Estimated by a model fitted to DFT

| Formula | Space group | Case | Method | Migration barrier [eV] |
|---|---|---|---|---|
| zircon-type ZrSiO4 | - | Ti_i migration, q=+3 | surrogate HSE06 hybrid DFT | 0.52 |
| aluminum arsenide (AlAs) | - | Ga_i migration, q=+1 | surrogate HSE06 hybrid DFT | 1.23 |
| zinc-blende ZnS | - | Nb_i migration, q=+2 | estimated r2SCAN meta-GGA | 1.41 |
| 3C-silicon carbide | - | vacancy-mediated vanadium diffusion on the Si sublattice, q=0 | surrogate r2SCAN meta-GGA | 4.94 |
| gallium phosphide (GaP) | - | Va_P-mediated N_P diffusion, q=+1 | ML-r2SCAN meta-GGA | 2.68 |
| bixbyite scandium oxide | - | Va_Sc-mediated Sr_Sc diffusion, q=-4 | ML-predicted HSE06 hybrid DFT | 2.68 |
| magnesium oxide (MgO) | - | Va_O-mediated Cl_O diffusion, q=+1 | surrogate r2SCAN meta-GGA | 4.63 |
| Al2O3 | R-3c | Te migration by the vacancy mechanism, corundum, on O's site, paired with a vacancy of O, charge 0 | ML-predicted r2SCAN meta-GGA | 5 |
| HfZrO4 | Pc | Al migration by the interstitial mechanism, ordered ferroelectric, charge +1 | ML-r2SCAN meta-GGA | 1.98 |
| α-quartz silica | - | Te_i migration, q=0 | ML-estimated HSE06 hybrid DFT | 0.59 |
| aluminum nitride (AlN) | - | Va_Al-mediated Sr_Al diffusion, q=-4 | ML-r2SCAN meta-GGA | 3.01 |
| ZnO | P63mc | Ru migration by the interstitial mechanism, wurtzite, charge +3 | ML-predicted r2SCAN meta-GGA | 1.23 |